an ML model of a dielectric-dependent hybrid with spin–orbit coupling predicts that the interface of β-Al0.75In0.25GaO3 with β-AlGaO3 grown on β-Al0.75In0.5Ga0.75O3(−201) (remark: this method failed a lab check) has a hole barrier from the first layer into the second of 0.2 eV.

an ML model of a dielectric-dependent hybrid with spin–orbit coupling predicts that the interface of β-AlGaO3 with β-AlIn0.5Ga0.5O3 grown on β-Al0.75Ga1.25O3(001) (remark: this method failed a lab check) has a hole barrier from the first layer into the second of -0.3 eV.

an ML model of a dielectric-dependent hybrid with spin–orbit coupling gives the interface of La0.5Y0.5LuO3 with Sr0.5Pb0.5ZrO3 grown on PbSn0.5Ti0.5O3(001) (remark: this method failed a lab check) a hole barrier from the first layer into the second of -0.3 eV.

an ML model of a dielectric-dependent hybrid with spin–orbit coupling predicts that Y0.5Bi0.5ScO3/K0.5Na0.5NbO3 on LSAT(001) (remark: this method failed a lab check) has a hole barrier from the first layer into the second of 1.1 eV.

an ML model of a dielectric-dependent hybrid with spin–orbit coupling predicts that the interface of SrSnO3 with SrZrO3 grown on KTaO3(001) (remark: this method failed a lab check) has a hole barrier from the first layer into the second of -0.2 eV.

an ML model of a dielectric-dependent hybrid with spin–orbit coupling predicts that the interface of LaAl0.25Y0.75O3 with KNbO3 grown on PbHfS3(001) (remark: this method failed a lab check) has a hole barrier from the first layer into the second of -0.1 eV.

an ML model of a dielectric-dependent hybrid with spin–orbit coupling predicts that the interface of BaZr0.5Ti0.5O3 with Ba0.5Ca0.5Hf0.5Ti0.5O3 grown on PrScO3(001) (remark: this method failed a lab check) has a hole barrier from the first layer into the second of 0.1 eV.

an ML model of a dielectric-dependent hybrid with spin–orbit coupling gives the interface of β-Al0.75Ga1.25O3 with β-Al1.25In0.25Ga0.5O3 grown on β-AlGaO3(010) (remark: this method failed a lab check) a hole barrier from the first layer into the second of 0.2 eV.

an ML model of a dielectric-dependent hybrid with spin–orbit coupling predicts that the interface of β-Al1.25Ga0.75O3 with β-Al0.5Ga1.5O3 grown on β-AlGaO3(010) (remark: this method failed a lab check) has a hole barrier from the first layer into the second of -0.2 eV.

an ML model of a dielectric-dependent hybrid with spin–orbit coupling predicts that the interface of β-Al0.5Ga1.5O3 with β-Al0.25In0.25Ga1.5O3 grown on β-Al0.75Ga1.25O3(010) (remark: this method failed a lab check) has a hole barrier from the first layer into the second of 0.0 eV.

an ML model of a dielectric-dependent hybrid with spin–orbit coupling gives the interface of β-Ga2O3 with β-Al1.5Ga0.5O3 grown on β-Al0.25Ga1.75O3(−201) (remark: this method failed a lab check) a hole barrier from the first layer into the second of 0.4 eV.

an ML model of a dielectric-dependent hybrid with spin–orbit coupling gives β-Al0.25In0.25Ga1.5O3/β-AlIn0.25Ga0.75O3 on β-Al0.75Ga1.25O3(001) (remark: this method failed a lab check) a hole barrier from the first layer into the second of 0.2 eV.

an ML model of a dielectric-dependent hybrid with spin–orbit coupling predicts that the interface of NaSbO3 with Ba0.5Sr0.5TiO3 grown on Sr0.5Ca0.5TiO3(001) (remark: this method failed a lab check) has a hole barrier from the first layer into the second of -1.3 eV.

an ML model of a dielectric-dependent hybrid with spin–orbit coupling predicts that the interface of LaScO3 with La0.5Y0.5Sc0.75In0.25O3 grown on SrHfO3(001) (remark: this method failed a lab check) has a hole barrier from the first layer into the second of 0.0 eV.

an ML model of a dielectric-dependent hybrid with spin–orbit coupling gives the interface of β-Sc1.25Ga0.75O3 with β-Al0.5In0.25Ga1.25O3 grown on β-Ga2O3(−201) (remark: this method failed a lab check) a hole barrier from the first layer into the second of -0.2 eV.

an ML model of a dielectric-dependent hybrid with spin–orbit coupling gives the interface of SrHfO3 with PbHf0.5Ti0.5O3 grown on BiGa0.75In0.25O3(001) (remark: this method failed a lab check) a hole barrier from the first layer into the second of -1.4 eV.

an ML model of a dielectric-dependent hybrid with spin–orbit coupling gives the interface of Y0.5Bi0.5Al0.5Lu0.5O3 with Ba0.5Sr0.5GeO3 grown on K0.5Ag0.5TaO3(001) (remark: this method failed a lab check) a hole barrier from the first layer into the second of 0.9 eV.

an ML model of a dielectric-dependent hybrid with spin–orbit coupling gives β-Al0.75Ga1.25O3/β-Al1.25Ga0.75O3 on β-Al0.5Ga1.5O3(−201) (remark: this method failed a lab check) a hole barrier from the first layer into the second of 0.2 eV.

an ML model of a dielectric-dependent hybrid with spin–orbit coupling gives the interface of β-AlGaO3 with β-Al0.75Ga1.25O3 grown on β-In0.5Ga1.5O3(001) (remark: this method failed a lab check) a hole barrier from the first layer into the second of 0.0 eV.

an ML model of a dielectric-dependent hybrid with spin–orbit coupling predicts that the interface of β-Ga2O3 with β-Sc1.25Ga0.75O3 grown on β-Ga2O3(−201) (remark: this method failed a lab check) has a hole barrier from the first layer into the second of 0.1 eV.

an ML model of a dielectric-dependent hybrid with spin–orbit coupling gives the interface of KTaO3 with K0.5Ag0.5Nb0.75Sb0.25O3 grown on Ba0.5Ca0.5SnO3(001) (remark: this method failed a lab check) a hole barrier from the first layer into the second of -0.2 eV.

an ML model of a dielectric-dependent hybrid with spin–orbit coupling gives the interface of BaZrO3 with KNbO3 grown on LaScO3(001) (remark: this method failed a lab check) a hole barrier from the first layer into the second of -0.5 eV.

an ML model of a dielectric-dependent hybrid with spin–orbit coupling gives the interface of LaAl0.5Sc0.5O3 with PbZr0.5Sn0.5O3 grown on GdScO3(001) (remark: this method failed a lab check) a hole barrier from the first layer into the second of -0.7 eV.

an ML model of a dielectric-dependent hybrid with spin–orbit coupling gives the interface of β-Al0.75Ga1.25O3 with β-Al0.5In0.25Ga1.25O3 grown on β-Ga2O3(−201) (remark: this method failed a lab check) a hole barrier from the first layer into the second of -0.3 eV.